These calculated values have been blurred a little, so none is exact.

The value we adopt for the approximate DFT-HSE06 metastable transition level above valence band (0/-1) of H<sub>i</sub> in rock-salt magnesium oxide is 4.4 eV.
With exchange and correlation described by approximate DFT-HSE06, the metastable transition level above valence band (-1/-2) for the (F<sub>i</sub>–B<sub>Ge</sub>) defect complex in α-germanium is about 0.74 eV.
In the approximate DFT-r2SCAN description of the (Si<sub>C</sub>–Sc<sub>Si</sub>) defect complex in 4H-silicon carbide (P6<sub>3</sub>mc, no. 186), the metastable transition level above valence band (+3/+2) is 0.7 eV.
The approximate DFT-HSE06 result for the metastable transition level above valence band (0/-1) of O<sub>N</sub> in β-silicon nitride (remark: the host may rearrange around O_N(-1)) is 3.96 eV.
With approximate DFT-r2SCAN, the metastable transition level above valence band (0/-1) for the (H<sub>i</sub>–Y<sub>Hf</sub>) defect complex in hafnon (hafnium silicate) is about 5.52 eV.
For a system consisting of the (F<sub>N</sub>–F<sub>N</sub>) defect complex in alpha-gallium nitride, the approximate DFT-r2SCAN metastable transition level above valence band (+3/+2) is about 0.97 eV.
Applied to N on O's site next to Ti on Hf's site in HfZrO4 (Pc, an ordered alloy) (remark: the host may rearrange around N_O–Ti_Hf(+5)), approximate DFT-r2SCAN gives the metastable transition level above valence band (+5/+4) as about 0.71 eV.
According to approximate DFT-r2SCAN, the metastable transition level above valence band (-2/-3) for the (Mg<sub>Zr</sub>–Ge<sub>Zr</sub>) defect complex in monoclinic zirconia (P2<sub>1</sub>/c, no. 14) equals 3.1 eV.
Approximate DFT-HSE06 metastable transition level above valence band (-1/-2) for the (Si<sub>Hf</sub>–Al<sub>Hf</sub>) defect complex in polar orthorhombic hafnium oxide (Pca2<sub>1</sub>, no. 29): about 5.56 eV.
The entry for the (Cu<sub>i</sub>–S<sub>O</sub>) defect complex in m-hafnium oxide (remark: S_O–Cu_i(+6) may not be converged; a level of S_O–Cu_i may be missing) records the approximate DFT-HSE06 metastable transition level above valence band (+6/+5) as about 1.23 eV.
The table lists the approximate DFT-r2SCAN metastable transition level above valence band (+3/+2) for the (C<sub>N</sub>–Be<sub>Al</sub>) defect complex in wurtzite aluminum nitride as 0.95 eV.
For the (V<sub>O</sub>–Li<sub>Zn</sub>) defect complex in monoclinic IGZO (InGaZnO<sub>4</sub>) (P2/m, no. 10, modeled as an ordered alloy), the approximate PBE0 metastable transition level above valence band (+1/0) is about 3.42 eV.
The approximate DFT-r2SCAN value of the metastable transition level above valence band (+3/+2) for F on O's site next to a vacancy of O in α-quartz GeO2 (P3121) (remark: F_O–v_O(+3) may not be converged) is 1.75 eV.
Approximate DFT-r2SCAN puts the metastable transition level above valence band (0/-1) for La on Hf's site next to Y on Hf's site in monoclinic HfO2 (P21/c) (remark: the host may rearrange around La_Hf–Y_Hf(0)) at about -0.25 eV.
Going by approximate DFT-r2SCAN, the metastable transition level above valence band (+1/0) for the (O<sub>i</sub>–O<sub>i</sub>) defect complex in 4H-silicon carbide should be about 0.07 eV.
We consider Sr on Hf's site next to Ta on Hf's site in HfZrO4 (Pc, an ordered alloy), for which the approximate DFT-HSE06 metastable transition level above valence band (0/-1) is about 0.58 eV.
We report the approximate DFT-r2SCAN metastable transition level above valence band (+1/0) for the (V<sub>Si</sub>–B<sub>C</sub>) defect complex in 4H-silicon carbide (P6<sub>3</sub>mc, no. 186) (remark: B_C–v_Si(0) can rearrange into a lower defect; B_C–v_Si can rearrange into a lower defect) as -0.2 eV.
The approximate DFT-HSE06 metastable transition level above valence band (+2/+1) for Ge on Al's site next to a vacancy of O in alpha-Al2O3 (R-3c) (remark: Ge_Al–v_O can rearrange into a lower defect) is 2.19 eV.
